# Properties predicted by machine learning (not calculations)

When H vacancy in CrN2H2 (space group P63/mmc) is calculated with ML-r2SCAN with HSE06 band edges (remark: further charges may be stable), the (-/0) CTL above the VBM is 1.47 eV.
We ran ML-r2SCAN+rVV10 on MgCd4Te5 (space group R3m) and found that its rigidity modulus is 13.3 GPa.
We ran ML-r2SCAN+U on Lu7MgBa4O24 (space group P1) and found that its E_f is -2.73 eV/atom.
We ran ML-r2SCAN+rVV10 on P213 RuSi(110)/Fd-3m Ag2MoO4(110) (remark: this method failed a lab check) and found that its W_sep is 2.06 J/m².
We ran ML-r2SCAN on the dinickel orthosilicate(110) surface (space group Fd-3m) (from the bulk band edges) and found that its ionisation energy is 7.10 eV.
We ran ML-RPBE on the LaRh2GaSb(100) surface (space group P4/nmm) and found that its nitrogen adsorption energy calculated with the RPBE functional is -0.21 eV.
When Fd-3m LaPt2(111)/Pa-3 PdSb2(100) is calculated with ML-r2SCAN+rVV10 (remark: this method failed a lab check), the W_sep is 2.26 J/m².
When the BiYO3/NaSbO3 heterojunction, (001) orientation, at the in-plane lattice constant of KTaO3 is calculated with an ML model of a dielectric-dependent hybrid+SOC (remark: this method failed a lab check), the conduction band step from BiYO3 to NaSbO3 is -2.46 eV.
We ran ML-r2SCAN+rVV10 on HfGeSe4 (space group C2/m) (at T = 300 K) and found that its lattice contribution to thermal conductivity in the isotopically pure limit is 3.19 W/m-K.
We ran ML-r2SCAN on LaGa2Sn14 (space group F-43m) and found that its ρ(300 K) is 110 μΩ cm.
When the (11-20) surface of Fe4IrAl2 (space group R-3m) is calculated with ML-RPBE, the oxygen adsorption energy calculated with the RPBE functional is -0.75 eV.
We ran ML-r2SCAN on the Sr5O2(PO4)2(100) surface (space group P21) and found that its ionisation energy is 3.88 eV.